compound, space group, case, functional, remark, result
orthorhombic YScH2C2O8, Pnnm, -, ML-DFT-r2SCAN, -, effective mass of holes 4 m_0
Ru(0001) on SrF2(110) (fluorite structure), -, -, ML-r²SCAN+rVV10, this method failed a lab check, work of separation W_sep 0.5 J/m^2
film of Ga3Co on a-ZrO2, -, -, ML-DFT-r2SCAN, a learned potential made the glass; this method failed a lab check, effective work function (EWF) 3.9 eV
LaPd2B2, I4/mmm, (001) surface, ML-DFT-r2SCAN, -, surface formation energy 1.4 J/m^2